Machine-learning estimates, not calculations

compound	theory	remark	result
Fm$\bar{3}$m Ag(100) on Fd$\bar{3}$m YIr$_{2}$(110)	estimated r²SCAN+rVV10	-	interface separation energy 2.6 J/m^2
TiAl-terminated Ti$_{3}$AlN(001)/CuZn(110) interface	estimated r²SCAN+rVV10	this method has passed no lab check, and failed one on pairs that react	work of interfacial separation per unit area 2.8 J/m^2
Pm$\bar{3}$m PdCu$_{3}$(110) on I4$_{1}$/amd Sn(110)	estimated r²SCAN+rVV10	-	interface separation energy 2.7 J/m^2
P6/mmm TaB$_{2}$(10$\bar{1}$1) on Fd$\bar{3}$m LiGa(111)	estimated r²SCAN+rVV10	-	interface separation energy 1.6 J/m^2
Fm-3m Cu(110) on Fm-3m Rb2TeCl6(111)	estimated r²SCAN+rVV10	this method failed a lab check: work of separation	interface separation energy 0.9 J/m^2
Pnma LaGaO$_{3}$(100) on Pnma PrScO$_{3}$(100)	estimated r²SCAN+rVV10	-	interface separation energy 3 J/m^2
P-3m1 PtSe2(0001) on F-43m YNiSb(110)	estimated r²SCAN+rVV10	this method failed a lab check: work of separation	interface separation energy 1.2 J/m^2
CeO$_{2}$(111)/Ru(0001) interface	estimated r²SCAN+rVV10	this method failed a lab check: a work of adhesion's change between two substrates	work of interfacial separation per unit area 1.8 J/m^2
R$\bar{3}$c Cr$_{2}$O$_{3}$(0001) on P$\bar{6}$m2 GaSe(0001)	estimated r²SCAN+rVV10	-	interface separation energy 0.4 J/m^2
P4/mmm TiAl(110) on Fm$\bar{3}$m Fe$_{3}$Al(100)	estimated r²SCAN+rVV10	-	interface separation energy 4.7 J/m^2
P6$_{3}$/mmc Ta$_{2}$GaC(0001) on Pm$\bar{3}$m TmAu(110)	estimated r²SCAN+rVV10	-	interface separation energy 3.5 J/m^2
Fm$\bar{3}$m HfN(100) on Pm$\bar{3}$m Fe$_{4}$N(110)	estimated r²SCAN+rVV10	-	interface separation energy 3.1 J/m^2
P6/mmm AlB$_{2}$(0001) on R$\bar{3}$m NaInS$_{2}$(10$\bar{1}$4)	estimated r²SCAN+rVV10	this method failed a lab check: work of separation	interface separation energy 0.7 J/m^2
Fm$\bar{3}$m Al(111) on P6$_{3}$/mmc WSe$_{2}$(0001)	estimated r²SCAN+rVV10	this method failed a lab check: work of separation	interface separation energy 0.4 J/m^2
Fm$\bar{3}$m Pd(100) on I4$_{1}$/amd Mo$_{2}$N(101)	estimated r²SCAN+rVV10	-	interface separation energy 4.6 J/m^2
Fm$\bar{3}$m CaS(100) on F$\bar{4}$3m AlP(100)	estimated r²SCAN+rVV10	-	interface separation energy 1 J/m^2